Machine-learning estimates, not calculations

{"formula": "Sc₃InN(100) on top of Ca₂ZnN₂(001)", "xc": "ML-r2SCAN+rVV10", "remark": "this method failed a lab check: work of separation", "interface separation energy [J/m2]": 1.6}
{"formula": "rhodium(001) coating on pseudobrookite-type tantalum(V) nitride (110)", "xc": "ML-r2SCAN+rVV10", "remark": "this method failed its lab check", "work of interfacial separation per unit area [J/m2]": 2.5}